LaY₃Pd₆Pt₂Au₄ (No. 164) by ML-DFT-r2SCAN -> interband imaginary permittivity ε″ at 1.25 eV 26.5
CaSc₂F₈ (No. 5) by ML-DFT-r2SCAN -> maximum TSM electromechanical coupling k² 4.9 %
YMn₂Si₆Ir₁₂ (No. 136) by ML-DFT-r2SCAN -> best-axis ρλ 25.4 ×10⁻¹⁶ Ω m²
YPt₂Zn₃ (No. 191) by ML-DFT-r2SCAN -> elastic stiffness C13 101 GPa
Sr₄TiIn₄Ge₃O₁₈ (No. 82) by ML-r2SCAN + SOC -> valence-band spin-splitting coefficient α 0.0659 eV Å
glassy S₂₅Ge₄Te₇₁ by ML-r2SCAN+rVV10 (remark: a learned potential made the glass) -> average coordination number Z 2.2
SrAl₁₆FeNi₂₁ (No. 123) by ML-DFT-r2SCAN -> cohesive energy 4.69 eV/atom
BaCdMgTeO₆ (No. 216) by ML-DFT-r2SCAN -> specific heat at constant volume at 298 K 0.399 kJ/(kg K)
MgGaSb (No. 5) by ML-r2SCAN+rVV10 -> interband imaginary permittivity ε″ at 5 eV 7.42
K₅TmO₄ (No. 59) by ML-DFT-r2SCAN -> maximum longitudinal phonon frequency at the Gamma point 545 1/cm
Ag2Cu3F10 (P1) by ML-r2SCAN+U -> estimated minimum direct energy gap 0.51 eV
ZnAl₄P₂Se₄ (No. 21) by ML-r2SCAN and HSE06 -> highest figure of merit for piezoelectric energy harvesting 0.09 GPa
Y₃N₂S₆ (No. 176) by ML-DFT-r2SCAN -> bulk modulus B 61 GPa
CrHg₂H₅O₄F₃ (No. 14) by ML-r2SCAN+rVV10 -> θ_D (from mean phonon frequency) 1403 K
La₂PtAgGe₄ (No. 38) by ML-DFT-r2SCAN -> root mean square (RMS) electron velocity on the Fermi surface 5.55 ×10⁵ m/s
Ag₂OsF₇ (No. 227) by ML-DFT-r2SCAN -> cohesive energy 3.66 eV/atom